Surrogate-model predictions

zinc-blende gallium(III) antimonide, P_Sb–K_i pair; ML-predicted HSE06; association energy (Fermi energy at the valence band edge, isolated defects minus complex): 0.01 eV
InGaZnO4 (indium gallium zinc oxide) (P2/m, No. 10), B_Ga–O_Ga pair, an ordered alloy; ML-estimated HSE06; association energy (B_Ga[0] + O_Ga[+1] ⇌ (B_Ga-O_Ga)[+1], isolated defects minus complex): 0.6 eV
zinc-blende gallium monophosphide, C_P–O_i pair; estimated HSE06; association energy (C_P[-1] + O_i[0] ⇌ (C_P-O_i)[-1], isolated defects minus complex): 0.46 eV
hexagonal gallium mononitride, Sc_Ga–Te_N pair; ML-estimated HSE06; association energy (Sc_Ga[0] + Te_N[+1] ⇌ (Sc_Ga-Te_N)[+1], isolated defects minus complex): 0.1 eV